Machine-learning estimates, not calculations

formula, functional, remark, W_sep [J/m²]
K₂Se₃(010) on a Rh₂O₃(100) substrate, ML-predicted r2SCAN+rVV10, -, 1.5
Ca(001)/B-terminated W₂B(001), ML-predicted r2SCAN+rVV10, "this method has passed no lab check, and failed one on pairs that react", 2.4
TiSi₂(010) [Cmcm] on an Ag₃PSe₄(110) substrate, ML-predicted r2SCAN+rVV10, this method failed a lab check: work of separation, 1.7
V₃Si(110) on a Ca(100) substrate, ML-predicted r2SCAN+rVV10, -, 2.2
NdPt₂(100) on a Cs₂TeBr₆(100) substrate, ML-predicted r2SCAN+rVV10, this method failed a lab check: work of separation, 1.1
Mg(0001) on a SnSe(010) [Cmcm] substrate, ML-predicted r2SCAN+rVV10, this method failed a lab check: work of separation, 0.6
CrO₂(100) on a trigonal GeO₂(01-11) substrate, ML-predicted r2SCAN+rVV10, this method failed a lab check: work of separation, 1.9
GaF₃(10-14) on a NiO(100) substrate, ML-predicted r2SCAN+rVV10, -, 0.9
Na(110) on a TiGe₂(010) substrate, ML-predicted r2SCAN+rVV10, -, 1.1
Cmcm TaB(010) on C2/c GdNbO4(110), ML-predicted r2SCAN+rVV10, this method failed a lab check: work of separation, 2
Mo₃Ga(110) on a ScAlN₂(110) [wurtzite (10-10)] substrate, ML-predicted r2SCAN+rVV10, this method failed a lab check: work of separation, 2.9
Pt₃Ge₂(001) on a TiB(101) substrate, ML-predicted r2SCAN+rVV10, -, 4.2
WP₂(021) on a hexagonal GaN(10-10) substrate, ML-predicted r2SCAN+rVV10, this method failed a lab check: work of separation, 1.8
rhombohedral MoS₂(0001) on a KZnF₃(100) substrate, ML-predicted r2SCAN+rVV10, -, 0.4
NiAl(110)/brookite-structured TiO₂(001), ML-predicted r2SCAN+rVV10, this method failed a lab check: a work of adhesion's change between two substrates, 1.3
RbN₃(100) on a cubic HfO₂(111) substrate, ML-predicted r2SCAN+rVV10, -, 0.6
Hf(10-11) on a HgIn(11-20) substrate, ML-predicted r2SCAN+rVV10, -, 2.5
P-3m1 NiTe2(0001) on Pnma Sr2Sn(001), ML-predicted r2SCAN+rVV10, this method failed a lab check: work of separation, 1.2
Nb₃B₂(110) on a NiSi₂(111) substrate, ML-predicted r2SCAN+rVV10, -, 3.7
Nb₂AlC(0001) on a TaB(111) substrate, ML-predicted r2SCAN+rVV10, -, 5.5
TaS₃(10-2) on a Ni₂In₃(10-10) substrate, ML-predicted r2SCAN+rVV10, -, 0.8
TiSi(210) on a WN(0001) substrate, ML-predicted r2SCAN+rVV10, -, 4.8
KTaO₃(110) on a KErS₂(10-14) substrate, ML-predicted r2SCAN+rVV10, -, 0.8
BaSnO₃(100) on a RbNdS₂(10-14) substrate, ML-predicted r2SCAN+rVV10, -, 1
ZnGeAs₂(110) on a Ga₂Se₃(010) substrate, ML-predicted r2SCAN+rVV10, -, 1.3
Cmcm Pd3S(111) on I4/mmm Ba2HfS4(110), ML-predicted r2SCAN+rVV10, this method failed a lab check: work of separation, 1.4
ScSe(100) on an Y₃Ge₅(010) substrate, ML-predicted r2SCAN+rVV10, -, 1
Sc₃InN(110) on a LaMg₂(111) substrate, ML-predicted r2SCAN+rVV10, -, 1.6
Ta₂N(11-2-1) on a Th₃P₄(110) substrate, ML-predicted r2SCAN+rVV10, this method failed a lab check: work of separation, 2.6
LaSe(100) on a Zr₉S₂(001) substrate, ML-predicted r2SCAN+rVV10, -, 1.7
P42/nmc Nb4O5(201) on Cccm SrGa2Te4(010), ML-predicted r2SCAN+rVV10, this method failed a lab check: work of separation, 1.1
Tl(0001)/ReO₃(110), ML-predicted r2SCAN+rVV10, "this method has passed no lab check, and failed one on pairs that react", 0.7